Approximate values from a learned model for real and hypothetical materials (not simulated directly):

compound & space group & theory & remark & result \\
\hline
β-Ga$_{2}$O$_{3}$/β-Al$_{0.25}$Ga$_{1.75}$O$_{3}$ on β-AlIn$_{0.5}$Ga$_{0.5}$O$_{3}$(010) & - & an ML model of a dielectric-dependent hybrid + spin-orbit coupling & this method failed a lab check & barrier height for electrons going from β-Ga$_{2}$O$_{3}$ to β-Al$_{0.25}$Ga$_{1.75}$O$_{3}$ 0.23 eV \\
triclinic La$_{2}$YWO$_{3}$N$_{3}$ & P$\bar{1}$ & ML-r2SCAN & - & CBM effective mass 1.41 m0 \\